{"formula": "amorphous Sn47In27Hf18Zn8 oxide", "xc": "ML-r²SCAN+rVV10", "remark": "a learned potential made the glass", "energy of formation [eV/atom]": -2.13}
{"formula": "BeCu on ZnO(10-10)", "xc": "ML-DFT (r2SCAN)", "interfacial energy σ [J/m^2]": -1.43}
{"formula": "Ti₂AlC(0001) [P6₃/mmc]/LiF(100) [Fm3̄m] stack", "xc": "ML-r²SCAN+rVV10", "remark": "this method failed a lab check", "work of separation per unit area [J/m^2]": 0.49}
{"formula": "La₂₄YIn₇O₄₈", "sg": "Cm", "xc": "ML-hybrid DFT (HSE06)", "E_form [eV/atom]": -3.11}
{"formula": "Cs₉Rb₄CuRe₂O₁₅", "sg": "I4̄", "xc": "ML-DFT (r2SCAN)", "CBM effective mass [mₑ]": 8.5}
{"formula": "PrTaO4", "sg": "I41/amd", "case": "(112) surface", "xc": "ML-RPBE", "ΔE_ads(CO) at the RPBE level [eV]": -0.19}
{"formula": "β-Al₀.₇₅Ga₁.₂₅O₃/β-Al₀.₂₅In₀.₅Ga₁.₂₅O₃ heterojunction on a (010) β-AlGaO₃ substrate", "xc": "an ML model of a dielectric-dependent hybrid+SOC", "remark": "this method failed a lab check", "conduction-band edge of the second layer above that of the first layer [eV]": -1.22}
{"formula": "KNaMo₃O₁₀", "sg": "Pnma", "xc": "ML-DFT (r2SCAN)", "estimated E_g [eV]": 3.03}
{"formula": "La₂O₂(SO₄)", "sg": "C2/c", "case": "at a temperature of 300 K", "xc": "ML-DFT (r2SCAN)", "κ_L (isotopically pure) [W m-1 K-1]": 3.4}
{"formula": "CdS₀.₂₅Se₀.₄₃₇₅Te₀.₃₁₂₅/AlSb heterojunction on a (001) GaSb substrate", "xc": "ML-HSE06+SOC", "remark": "this method failed a lab check", "valence-band edge of the first layer above that of the second layer [eV]": -0.82}
{"formula": "NaPO₃NH₃", "sg": "P6₃", "case": "F incorporated on the O sublattice (F_O)", "xc": "ML-r²SCAN with HSE06 band edges", "remark": "further charges may be stable", "(+/0) thermodynamic transition level above the valence band edge [eV]": 4.76}
{"formula": "Ba₂Zr₃Ge", "sg": "Fmmm", "case": "(111) face", "xc": "ML-r²SCAN+rVV10", "WF [eV]": 2.60}